# Neural-network predictions for real and hypothetical materials

When a film of NaN₃ (01-12) on Bi₂Te₃ (0001) is calculated with ML-r2SCAN+rVV10 (remark: this method failed a lab check), the separation work is 0.19 J m⁻².

When I4/mmm Sr4P2O(001) on Pm-3m HoTl(100) is calculated with ML-r2SCAN+rVV10 (remark: this method failed a lab check), the separation work is 1.43 J m⁻².